Learned estimates of DFT results for materials that may not exist (not simulated directly):

ML-r2SCAN+rVV10 with HSE06 band edges run on P-4m2 CdZnTe₂(112) [zincblende (110)]/P4₂/mnm FeGa₃(111) heterojunction finished: VBM of CdZnTe₂ relative to FeGa₃ = -0.25 eV
ML-r2SCAN run on SrZnAl3 (I4mm), (100) surface finished: vacuum work function = 3.72 eV
ML-r2SCAN+rVV10 run on MnSnAs2 (I-42d), at 300 K finished: lattice thermal conductivity κl in the absence of isotopic disorder = 11.3 W/(m·K)
ML-HSE06 on a learned potential's paths run on PtSi₆₄ (P-43m, no. 215), Pt vacancy migration, ion charge: 2, path: the easiest finished: migration barrier = 2.37 eV